Estimates, from a fitted model

# ML-estimated E_g [electron-volts]; ML-estimated thermal conductivity κ [W/(m K)]; ML-estimated bulk modulus [GPa]; ML-estimated optical dielectric constant
InHg4As3.27Br2.73 | 1.64, 0.55, 27.4, 8.0
ZnKN | 1.34, 6.7, 59, 5.0
Nd8Sb2S15 | 2.08, 0.8, 66, 7.7
Zn0.1Hg0.9Te | 0.15, 0.9, 44.1, 13
Cd2MgSe3 | 2.53, 3.0, 51, 5.2
Rb2CdSi2S6 | 3.39, 0.9, 22.3, 4.0
TbH2Cl | 2.86, 4.0, 48.0, 4.9
YbTe0.92S0.08 | 1.53, 1.7, 46.9, 7.4
S0.98PbO0.02 | 0.43, 2.0, 54, 17
Cu2Ba2NaN3 | 0.71, 2.4, 57, 7.1
Ge0.1Pb0.9Se0.92S0.08 | 0.29, 0.9, 48.6, 20
HgAg2ZrTe4 | 0.78, 0.47, 31.1, 11
GdIO4 [Pca21, orthorhombic] | 4.21, 1.6, 84, 4.2
CaY4Ti4O15 [P-3c1] | 3.72, 2.1, 189, 5.0
Ba2As1.5Bi0.5Se5 | 1.25, 0.47, 32.6, 9
Hg4S3O | 1.80, 0.70, 33.8, 6.9
Ba2TeO5 | 3.69, 1.7, 88, 3.7
MgCu2Si0.4In0.6S4 [Pmn21, orthorhombic] | 2.33, 1.4, 77, 5.6
Ru0.2Fe0.8Si2 | 0.69, 12, 175, 21
Ag2MnS3 | 1.23, 0.78, 54, 8
K5Eu2Si4O12.96S0.04F | 3.51, 2.6, 72, 2.7
SnRhTi | 0.36, 4.4, 133, 22
NBr0.45I2.55 | 1.62, 1.0, 8.9, 6.5
RbBr0.8Cl0.2 | 7.08, 2.0, 14.7, 2.3
Gd0.25Tm0.75CrO3 | 3.16, 3.2, 204, 4.7
In32Rh6S21 | 1.31, 3.0, 59, 11
Ba1.96Cu0.04MnAg1.86Se2O2 | 1.24, 1.2, 61, 6.7
CsGdMnSe2.85S0.15 | 2.11, 0.74, 28.8, 5.2
ErIn3Te4Mo3 | 0.10, 1.3, 55, 15
K5SiP3 | 1.69, 1.2, 21.9, 5.2
Bi2Se2.95Te0.05 | 0.38, 1.1, 40.4, 23
BiEuO3 | 2.55, 2.7, 109, 5.6